Learned estimates of DFT results for real and hypothetical materials (not simulated directly):

ML-r²SCAN+rVV10 run on Nb₈Ni₇Ir₈Rh (Pmmm, #47) finished: formation energy = -0.49 eV/atom
ML-r²SCAN+U run on Cu2ZnNiSe5 (C2/m) finished: formation energy = -0.25 eV/atom
ML-r²SCAN run on Y₅Co₅As₆P₄ (P3̄c1, #165) finished: formation energy = -1.00 eV/atom
ML-r²SCAN run on LaSc₆Co₁₂Si₄ (P4/mbm, #127) finished: formation energy = -0.44 eV/atom
ML-r²SCAN+rVV10 run on MgFeSe₂ (P4̄m2, #115) finished: formation energy = -0.87 eV/atom
ML-r²SCAN run on YMn₂In₆Ga₈Ni₂ (Cmmm, #65) finished: formation energy = -0.20 eV/atom
ML-r²SCAN+U run on ZnNiGe₂O₆ (Pm, #6) finished: formation energy = -1.72 eV/atom
ML-r²SCAN run on Mn₇CrSiMo₃PtC₆ (F4̄3m, #216) finished: formation energy = -0.08 eV/atom
ML-r²SCAN run on ZnFeSn₃ (I4mm, #107) finished: formation energy = 0.20 eV/atom
ML-r²SCAN+rVV10 run on Sr₃ScAs₃ (Pnma, #62) finished: formation energy = -1.42 eV/atom
ML-r²SCAN+rVV10 run on Sc₂Pt₅Bi₃ (P4mm, #99) finished: formation energy = -0.64 eV/atom
ML-HSE06+D3 run on AlP₃S₆ (P2₁/m, #11) finished: formation energy = -0.36 eV/atom
ML-r²SCAN run on Rh2InSi4 (R-3m) finished: formation energy = -0.38 eV/atom
ML-r²SCAN run on La₃Cr₂PC₄ (P4/mmm, #123) finished: formation energy = -0.44 eV/atom
ML-GGA-PBEsol run on In₁₄Ge₃C₃ (R3̄m, #166) finished: formation energy = 0.10 eV/atom
ML-r²SCAN+rVV10 run on Cu₅(LaO₃)Te (P2₁/c, #14) finished: formation energy = -1.19 eV/atom